Estimates, from a fitted model

# ML-estimated thermal conductivity [W/mK]; ML-estimated highest optical phonon frequency [cm-1]; ML-estimated Vickers hardness H_V [HV]
La2MnSnS5 0.9, 338, 210
Li6Ni16P7 11, 488, 619
indium(III) chloride (InCl3) (Pm-3m) 1.8, 292, 64
F5Sb 2.6, 745, 150
Ba6Ge3O11 2.0, 757, 420
Ag3SbSe3 0.26, 216, 110
F-43m NdHSe 3.4, 746, 430
Fe2Si2O7 7.5, 1072, 1100
Yb3GdSb4 2.9, 164, 260
Hf0.2Mo0.8B 39, 699, 2400
SrMn3S5 1.7, 363, 270
Zr1.12Te0.147Ir0.833Sb0.9 3.9, 244, 767
P-1 H9C2S7Cl5 1.3, 3283, 62
I4/mmm BaCo1.91Ni0.09As2 12, 274, 490
I-42m Tl2CdGeS4 0.62, 388, 120
BeAl6Te9Se 2.0, 495, 240